Formula, Symmetry, Method, Long-wavelength index of refraction
AgIn3P2Se2, "Ibca, #73", ML-r2SCAN+rVV10 shifted to the HSE06 gap, 3.00
YCeMo2O8, I-4, ML-r2SCAN+U shifted to the HSE06 gap, 2.20
yttrium indium oxide, "R-3, #148", ML-r2SCAN shifted to the HSE06 gap, 1.95
Sc2ICl2, C2/m, ML-r2SCAN+rVV10 shifted to the HSE06 gap, 2.75
Sr3CoRuO6, C2/c, ML-r2SCAN+U shifted to the HSE06 gap, 2.11
elpasolite Rb2NaScF6, -, ML-r2SCAN shifted to the HSE06 gap with spin–orbit coupling, 1.457
PtIrBr7, P-3m1, ML-r2SCAN+rVV10 shifted to the HSE06 gap, 2.57
La11Nb3O24, C2/c, ML-r2SCAN shifted to the HSE06 gap, 2.06
BaSn(SbO4)2, "C2/m, #12", ML-r2SCAN shifted to the HSE06 gap, 1.77
UZnH5C5O9, "P-1, #2", ML-r2SCAN+rVV10 shifted to the HSE06 gap, 1.71
Ho(SeO3)F, "Pnma, #62", ML-r2SCAN shifted to the HSE06 gap, 1.75
H5PbCSICl2, "P-1, #2", ML-r2SCAN shifted to the HSE06 gap, 2.04
Pb2InTcBr8, "P2/m, #10", ML-r2SCAN+rVV10 shifted to the HSE06 gap, 2.37
Ba3Al2MoO8, P-3m1, ML-r2SCAN+U shifted to the HSE06 gap, 1.99
SrPdWO6, "P-31c, #163", ML-r2SCAN shifted to the HSE06 gap, 2.24
C10H6O2N2F6, "P-1, #2", ML-r2SCAN+rVV10 shifted to the HSE06 gap, 1.70